Rough figures, taken from calculations and perturbed at random.

With approximate HSE06, the migration barrier for 3D percolation for nitrogen diffusing interstitially in rock-salt magnesium monoxide (No. 225, charge state -1) is about 1.26 eV.
Density functional theory with approximate HSE06 puts the migration barrier for 3D percolation for bromine diffusing interstitially in wurtzite gallium mononitride (No. 186, charge state -1) at 1.30 eV.
According to approximate r2SCAN, the migration barrier for 3D percolation for He migration by the interstitial mechanism in TiN (Fm-3m, rock-salt) equals about 0.97 eV.
Approximate HSE06 puts the migration barrier for 3D percolation for arsenic diffusing interstitially in rhombohedral lithium metatantalate (No. 161, charge state +3) at about 3.2 eV.
If you need the migration barrier for 3D percolation for carbon diffusing interstitially in zinc-blende gallium monophosphide (No. 216, charge state +2), approximate HSE06 gives about 1.39 eV.
We consider tantalum-vacancy-assisted migration of tantalum-site manganese in WC-type tantalum(III) nitride (No. 187), for which the approximate r2SCAN Em in the (0 0 1) plane is about 3.23 eV.
